# Neural-network predictions for possibly hypothetical materials (not simulated directly)

ML-r2SCAN meta-GGA gives the HfSiO₄–CaTa interface (remark: a learned potential made the glass) an unrelaxed interfacial separation energy per unit area of 2.5 J/m^2.
ML-HSE06 hybrid DFT predicts that Ga2TaO5 (Pna21) has an estimated bandgap energy of 3.8 eV.
ML-HSE06 + spin-orbit coupling predicts that In0.1875Ga0.8125As0.625P0.375/In0.125Al0.625Ga0.25As0.5Sb0.5 on InP(110) (remark: this method failed a lab check) has a valence-band edge of In₀.₁₈₇₅Ga₀.₈₁₂₅As₀.₆₂₅P₀.₃₇₅ above that of In₀.₁₂₅Al₀.₆₂₅Ga₀.₂₅As₀.₅Sb₀.₅ of -0.2 eV.
ML-r²SCAN+rVV10 with HSE06 band edges predicts that the trigonal Si₃N₄(101̄0)/hexagonal GaN(112̄0) interface has a valence-band edge of Si₃N₄ above that of GaN of 0.2 eV.
ML-r2SCAN meta-GGA predicts that RbK3Zn2Pb2 (Pm) has an estimated bandgap energy of 0.4 eV.
ML-HSE06 hybrid DFT predicts that AgBa₃F₃₈V₆ (Fd3̄, #203) has an estimated bandgap energy of 2.8 eV.
ML-r2SCAN meta-GGA predicts that Ga₂MnPt₂ (Pmmn, #59) has an ω_p of 5.0 eV.
ML-r²SCAN+rVV10 predicts that the cubic LaZn(100)/cubic TaN(100) interface, fit 2 (remark: this method failed a lab check) has a work of separation (WoS) of 2.2 J/m^2.
ML-HSE06 hybrid DFT gives Ge₀.₀₄Si₀.₁₁As₀.₀₃Te₀.₈₂ glass (remark: a learned potential made the glass) an estimated band gap excluding tail states of 1.3 eV.
ML-r2SCAN meta-GGA predicts that Zn₀.₇₁In₀.₂₃Si₀.₀₆O₁.₁₇₅ glass (remark: a learned potential made the glass) has a static relative permittivity ε_r of 13.
ML-r2SCAN meta-GGA gives O₈SeTi₃ (P1, #1) an electron band mass of 4 m_0.
ML-r2SCAN meta-GGA predicts that Al₄La₄Pt₁₅Zn₁₅ (R3̄m, #166) has an electrical resistivity at 300 K of 32 μΩ cm.